A fitted model's guesses for possibly hypothetical materials:

Ba₂Ge₄AuBi₃ [P-4m2, tetragonal] by ML-r2SCAN+rVV10 -> permittivity at 633 nm (ε1) 0.8
YbZn₃Ni₂SnAu₁₃ [R-3, rhombohedral] by ML-r²SCAN -> permittivity at 633 nm (ε1) -12.2
HoPdBe [P-62m, hexagonal] by ML-r²SCAN -> permittivity at 633 nm (ε1) -7.8
SrGa₄Cu₇Rh₈ [I4mm, tetragonal] by ML-r²SCAN -> permittivity at 633 nm (ε1) -4.5
Sc₃Cu₄Al₄ [P4/n, tetragonal] by ML-r²SCAN -> permittivity at 633 nm (ε1) -3.9
TiMnFe₄ [P3m1, trigonal] by ML-r²SCAN -> permittivity at 633 nm (ε1) -1.5
Co₂Ni [I4₁/amd, tetragonal] by ML-r²SCAN -> permittivity at 633 nm (ε1) -10.1
AgPtTe₄ [P2/m, monoclinic] by ML-r2SCAN+rVV10 -> permittivity at 633 nm (ε1) -13.6
ZrV2Sb4Ir9Rh2 [P4/mmm] by ML-r²SCAN -> permittivity at 633 nm (ε1) 4.9
ScGa [Pnma] by ML-r²SCAN -> permittivity at 633 nm (ε1) 0.4
ScZr₁₁N₁₆ [C2/m, monoclinic] by ML-r²SCAN -> permittivity at 633 nm (ε1) 9.0
Ti3Re2Cu [P4/mmm] by ML-r²SCAN -> permittivity at 633 nm (ε1) 7.8
Sr₂CoRh₂Al₂C₄ [P4mm, tetragonal] by ML-r²SCAN -> permittivity at 633 nm (ε1) 3.1
Nb₄Pd [C2/m, monoclinic] by ML-r²SCAN -> permittivity at 633 nm (ε1) -12.3
Sr₃Ni₂Sn₇ [Cmmm, orthorhombic] by ML-r²SCAN -> permittivity at 633 nm (ε1) -4.0
La₆U₄Pt₅Se₅ [P-6m2, hexagonal] by ML-r²SCAN -> permittivity at 633 nm (ε1) 1.9
SrNbAg₂Zn₂ [P-3m1, trigonal] by ML-r²SCAN -> permittivity at 633 nm (ε1) -1.8
Sc2Pd12Si7 [P-6] by ML-r²SCAN -> permittivity at 633 nm (ε1) -1.7
NbNi₆Ga [Pm-3m, cubic] by ML-r²SCAN -> permittivity at 633 nm (ε1) -8.9
Ca₃Ni₄Ir₇ [C2/m, monoclinic] by ML-r²SCAN -> permittivity at 633 nm (ε1) -9.3
MgHf2Ag [Pmma] by ML-r²SCAN -> permittivity at 633 nm (ε1) -2.7
Ta₂NbPt₈ [P2/m, monoclinic] by ML-r²SCAN -> permittivity at 633 nm (ε1) 12.7
LaCo₃Si₂ [P6₃/mmc, hexagonal] by ML-r²SCAN -> permittivity at 633 nm (ε1) -1.8
La₁₂Sn₃Ge₂Te₆As₈ [Cm, monoclinic] by ML-r2SCAN+rVV10 -> permittivity at 633 nm (ε1) 9.4